ML-r2SCAN with HSE06 band edges predicts that a Sc-on-Ca antisite in Ca$_{4}$Sc$_{2}$Si$_{2}$O$_{11}$ (space group C2) (remark: further charges may be stable) has a donor level (1+/0) above E$_{v}$ of 5.26 eV.
ML-r2SCAN+rVV10 predicts that K$_{5}$AsS$_{4}$F$_{2}$ (space group Amm2) has an effective mass of electrons of 1.21 m_0.
ML-HSE06 with spin–orbit coupling gives the junction between ZnS$_{0.9375}$Se$_{0.0625}$ and In$_{0.75}$Al$_{0.1875}$Ga$_{0.0625}$As$_{0.75}$Sb$_{0.25}$ on Al$_{0.375}$Ga$_{0.625}$As(001) (remark: this method failed a lab check) a valence band offset ΔE$_{v}$ (positive if lower in In$_{0.75}$Al$_{0.1875}$Ga$_{0.0625}$As$_{0.75}$Sb$_{0.25}$) of -1.78 eV.
ML-DFT (r2SCAN) gives K$_{6}$ZnCl$_{8}$ (space group I4/mmm) a high-frequency dielectric constant ε$_{∞}$ (r2SCAN) of 2.32.
ML-r2SCAN+rVV10 gives P-3m1 Ag2BaS2(0001) on I-4 ZnGa2Se4(100) (remark: this method failed a lab check) a work of separation per unit area of 0.35 J/m2.
ML-r2SCAN with HSE06 band edges predicts that the AuSn–Si(111) interface (remark: this method failed a lab check) has an electron Schottky barrier of 0.71 eV.
ML-r2SCAN+rVV10 with HSE06 band edges predicts that tetragonal Ag$_{2}$BaGeS$_{4}$(001) covered by cubic KZnF$_{3}$(100) has a valence band offset ΔE$_{v}$ (positive if lower in Ag$_{2}$BaGeS$_{4}$) of -3.15 eV.
ML-DFT (r2SCAN) gives Tm$_{2}$RuMg$_{3}$ (space group R$\bar{3}$m) a ΔH$_{f}$ of -0.23 eV/atom.
ML-r2SCAN with HSE06 band edges gives the Ca–β-Ga$_{2}$O$_{3}$(010) interface (remark: this method failed a lab check) an electron Schottky barrier of 0.08 eV.
ML-DFT (r2SCAN) predicts that the Y_Zr–Zr_Y double antisite in Y$_{2}$ZrS$_{5}$ (space group Pnma) (charge: 0) has a ΔE for site exchange of a nearby atom pair of 0.97 eV.
ML-r2SCAN with HSE06 band edges predicts that Fe on Mg's site in MgZnSeS (space group R3m) (in the growth that favours it most) (remark: further charges may be stable) has a defect formation energy at mid-gap of 0.23 eV.
an ML model of a dielectric-dependent hybrid with spin–orbit coupling predicts that the junction between β-Al$_{0.75}$In$_{0.5}$Ga$_{0.75}$O$_{3}$ and β-Al$_{1.25}$Ga$_{0.75}$O$_{3}$ on β-Ga$_{2}$O$_{3}$($\bar{2}$01) (remark: this method failed a lab check) has a valence band offset ΔE$_{v}$ (positive if lower in β-Al$_{1.25}$Ga$_{0.75}$O$_{3}$) of 0.59 eV.
ML-hybrid DFT (HSE06) predicts that Cd$_{3}$PCl$_{3}$ (space group P$\bar{3}$m1) has a high-frequency dielectric constant ε$_{∞}$ of 4.29.
ML-DFT (r2SCAN) predicts that a (010)-oriented ZrVMo$_{2}$N$_{4}$ surface (space group C2/m) has a workfunction of 3.16 eV.
ML-DFT (r2SCAN) gives a (01$\bar{1}$8)-oriented MnFe$_{3}$N$_{4}$ surface (space group R3m) a surface formation energy of 1.44 J/m2.
ML-r2SCAN+rVV10 predicts that a (010)-oriented KLi$_{3}$TiTeSe$_{3}$ surface (space group Cmc2$_{1}$) has a surface formation energy of 0.28 J/m2.